A fitted model's guesses for real and hypothetical materials.

α-cristobalite-type SiO2 (001)–Li (110) interface by ML-r2SCAN+rVV10 with HSE06 band edges => E_c − E_F at the interface 2.1 eV
Ag(111) on KTaO3(110) (cubic perovskite structure) by ML-r2SCAN+rVV10 with HSE06 band edges => E_c − E_F at the interface -0.4 eV
Ag3KMn2O6 (P-1, #2) by ML-r2SCAN+U => estimated energy band gap 1.0 eV
CsGeI6Y (P312, #149), (0001) slab by ML-r2SCAN+rVV10 => surface formation energy 0.1 J/m^2
RbSc15Te16 (I41md, #109) by ML-r2SCAN meta-GGA => bulk modulus B_0 56 GPa
Cu2Zn (Fd-3m, #227) by ML-r2SCAN meta-GGA => estimated energy band gap 0.0 eV
At2Br (C2, #5) by ML-r2SCAN+rVV10 => enthalpy of formation -0.1 eV/atom
VGaAl2 (I-4m2) by ML-r2SCAN meta-GGA => ħω_p 1.3 eV